# Surrogate-model predictions for real and hypothetical materials (not calculations)

[ML-r2SCAN with HSE06's shift] glassy (BaO)0.513(La2O3)0.154(Al2O3)0.128(ZrO2)0.205 (remark: a learned potential made the glass; this method failed a lab check): predicted Tauc gap = 4.96 eV